Q: What does ML-r²SCAN+rVV10 with HSE06 band edges give for Cr on Al's site in Al4Sb3P (Pmm2) (remark: further charges may be stable)?
A: The (+/0) defect level above the top of the valence band is 0.2 eV.

Task: estimate the ML-HSE06 result for the point defect La_Ba in monoclinic BaAgScSe3 (No. 11) (remark: further charges may be stable).
Answer: (+/0) defect level above the top of the valence band 1.4 eV

Task: estimate the ML-HSE06 result for the point defect N_Sn in orthorhombic SrCaSn (No. 62) (remark: further charges may be stable).
Answer: (+/0) defect level above the top of the valence band 0.4 eV

Task: estimate the ML-r²SCAN with HSE06 band edges result for the point defect La_Ba in tetragonal BaZnAsF (No. 129) (remark: further charges may be stable).
Answer: (+/0) defect level above the top of the valence band 1.1 eV